| crystal | symmetry | theory | result |
|---|---|---|---|
| monoclinic ScTaO4 (scandium orthotantalate) | C2/m, no. 12 | ML-r2SCAN+U | effective hole mass 4.2 m_e |
| orthorhombic RuMg2Na2H8 | Pbam, no. 55 | ML-r2SCAN | effective hole mass 6.2 m_e |
| monoclinic C4H4O4Pb | P21/c, no. 14 | ML-r2SCAN+rVV10 | effective hole mass 2.93 m_e |
| BaSbAsS6 | C2/c | ML-r2SCAN | effective hole mass 2.57 m_e |
| K5MoO4N | Cmc21 | ML-r2SCAN | effective hole mass 25.7 m_e |
| orthorhombic SnBa3P4 | Pnma, no. 62 | ML-r2SCAN | effective hole mass 0.75 m_e |
| trigonal Na6H5F | P31, no. 144 | ML-r2SCAN | effective hole mass 5.5 m_e |
| monoclinic MgH2Br2 | C2/m, no. 12 | ML-r2SCAN+rVV10 | effective hole mass 2.81 m_e |
| CsCu3Zn2V2O10F | C2 | ML-r2SCAN | effective hole mass 5.5 m_e |
| monoclinic BaBr2·2H2O | C2/c, no. 15 | ML-r2SCAN | effective hole mass 2.28 m_e |
| triclinic CdMgSiS4 | P-1, no. 2 | ML-r2SCAN+rVV10 | effective hole mass 1.58 m_e |
| C11H15ThO4 | P21 | ML-r2SCAN+rVV10 | effective hole mass 7.0 m_e |
| spinel cadmium aluminum selenide | - | ML-r2SCAN | effective hole mass 0.83 m_e |
| triclinic C16H15N3O4 | P-1, no. 2 | ML-r2SCAN+U | effective hole mass 9.8 m_e |
| triclinic Pb6BiCd2LaSe11 | P-1, no. 2 | ML-r2SCAN | effective hole mass 0.47 m_e |
| monoclinic Pu2UNa3Se6 | C2/m, no. 12 | ML-r2SCAN+rVV10 | effective hole mass 3.4 m_e |
| orthorhombic V2MgO4 | Imma, no. 74 | ML-r2SCAN+U | effective hole mass 4.8 m_e |
| monoclinic RuRbHBr6 | C2, no. 5 | ML-r2SCAN+U+rVV10 | effective hole mass 5.3 m_e |
| Cs2PdSe2 | Immm | ML-r2SCAN+rVV10 | effective hole mass 1.22 m_e |
| La2GdPu2ZrF21 | P21 | ML-r2SCAN | effective hole mass 48 m_e |
| monoclinic C14H19NO4S | P21, no. 4 | ML-r2SCAN+rVV10 | effective hole mass 12.2 m_e |
| HfTa2O7 | P4/nbm | ML-r2SCAN+rVV10 | effective hole mass 2.48 m_e |
| LiAl(OH)4 | Pbca | ML-r2SCAN | effective hole mass 11.2 m_e |
| Cd2SnSiP4 | I-4 | ML-HSE06 with spin-orbit coupling where it matters, averaged at 300 K, over all directions | average effective mass of holes with the HSE06 hybrid functional 0.51 m_e |
| triclinic Nb7Ti2Mg14Br45Cl3 | P1, no. 1 | ML-r2SCAN+U+rVV10 | effective hole mass 12.3 m_e |
| monoclinic Na2KRbBr4 | P2/m, no. 10 | ML-r2SCAN+rVV10 | effective hole mass 2.87 m_e |
| Ir2Mo3O12 | Pbcn | ML-r2SCAN+U | effective hole mass 3.5 m_e |
| orthorhombic Bi4CaO9 | Cmc21, no. 36 | ML-r2SCAN | effective hole mass 3.8 m_e |
| Sc2In2CoNiOs2O12 | C2/m | ML-r2SCAN+U | effective hole mass 4.1 m_e |
| monoclinic AgLa2KSb4O10 | C2/m, no. 12 | ML-r2SCAN+rVV10 | effective hole mass 2.64 m_e |
| LiMg4Au3Al4O12 | C2/m | ML-r2SCAN+rVV10 | effective hole mass 0.91 m_e |
| monoclinic FeSrO2F | C2/m, no. 12 | ML-r2SCAN+U | effective hole mass 5.7 m_e |